Calculated results with some random noise added

[approximate HSE06] monoclinic HfO2, Ti on Hf's site next to Zr on Hf's site: association energy for Ti_Hf(0) + Zr_Hf(0) → Ti_Hf–Zr_Hf(0) = -0.01 eV